Calculated results with some random noise added

| formula | symmetry | system | theory | remark | result |
|---|---|---|---|---|---|
| 2H-WS2 | P63/mmc | Cl on S's site next to Cl on S's site | approximate HSE06 | - | pair binding energy (isolated defects minus complex) for (Cl_S-Cl_S)⁻¹ from Cl_S⁰ + Cl_S⁰ + e⁻ 0.2 eV |
| HZO | #7 | Hf-site vacancy complexed with a Si-on-Hf substitution, ordered alloy structure | approximate HSE06 | the host may rearrange around Si_Hf–v_Hf(-1); the host may rearrange around v_Hf(-1); v_Hf can rearrange into a lower defect | pair binding energy (isolated defects minus complex) for (Si_Hf-V_Hf)⁻¹ from Si_Hf⁰ + V_Hf⁻¹ 1.15 eV |
| zinc-blende CdTe | F-43m | Ag on Cd's site next to a vacancy of Te | approximate HSE06 | - | pair binding energy (isolated defects minus complex) for Fermi level at the conduction band minimum 0.24 eV |
| m-hafnium oxide | - | C-on-O substitution complexed with a Ba-on-Hf substitution | approximate HSE06 | Ba_Hf–C_O(-2) has rearranged away from the named sites; the host may rearrange around Ba_Hf–C_O(-2) | pair binding energy (isolated defects minus complex) for (Ba_Hf-C_O)⁻² from Ba_Hf⁻² + C_O⁰ 2.26 eV |
| magnesium oxide | - | Sc-on-Mg substitution complexed with an Al-on-Mg substitution | approximate HSE06 | - | pair binding energy (isolated defects minus complex) for (Al_Mg-Sc_Mg)⁺¹ from Al_Mg⁺¹ + Sc_Mg⁰ 0.41 eV |
| m-zirconia | - | interstitial H atom complexed with an interstitial F atom | approximate HSE06 | F_i–H_i can rearrange into a lower defect; the host may rearrange around F_i(0); F_i can rearrange into a lower defect | pair binding energy (isolated defects minus complex) for (F_i-H_i)⁺¹ from F_i⁰ + H_i⁺¹ 0.29 eV |
| α-quartz SiO2 | P3221 | Mg on Si's site next to interstitial Li | approximate HSE06 | - | pair binding energy (isolated defects minus complex) for (Mg_Si-Li_i)⁰ from Mg_Si⁻¹ + Li_i⁺¹ 1.57 eV |
| gallium nitride | - | Si-on-Ga substitution complexed with a Fe-on-Ga substitution | approximate HSE06 | - | ε(0/+1) − E_v 2.26 eV |